Rough figures, taken from calculations and perturbed at random

| formula | system | theory | remark | binding energy of the complex (> 0 is attractive) for C_O^{4+} + Zr_Ga^{1+} ⇌ (C_O–Zr_Ga)^{5+} [eV] |
|---|---|---|---|---|
| beta-Ga2O3 | zirconium–carbon complex (Zr_Ga–C_O) | approximate HSE | C_O–Zr_Ga(+5) has rearranged away from the named sites; C_O–Zr_Ga(+5) may not be converged | -1.92 |